Neural-network predictions for real and hypothetical materials (not first-principles results)

intermetallic SrCaTc2Pt (201) in No. 12 by ML-r2SCAN+rVV10 -> WF 2.64 eV
Cu3Mo in Pm-3n, (211) surface by ML-r2SCAN -> WF 4.48 eV
intermetallic Li3YPd2 (100) in No. 12 by ML-r2SCAN -> WF 2.97 eV
silver tantalum sulfide AgTa2S4 in No. 164, (10-11) slab by ML-r2SCAN+rVV10 -> WF 5.03 eV
Zr2Cr3Sn3CS7 in Cm, (31-2) surface by ML-r2SCAN -> WF 4.56 eV
intermetallic GaIr7 (114) in No. 139 by ML-r2SCAN -> WF 5.33 eV
Y6ZrTi2Sb3N6 (311) in No. 216 by ML-r2SCAN -> WF 3.08 eV
ZrTaMo2 in Fm-3m, (110) surface by ML-r2SCAN -> WF 4.41 eV